Cu2BeO3 (space group Imm2, #44)
functional: ML-HSE06
predicted bandgap energy: 2.59 eV